Machine-learning estimates for known or invented materials

- B2O2S [P-3m1, No. 164]: ML-r2SCAN shear modulus 26 GPa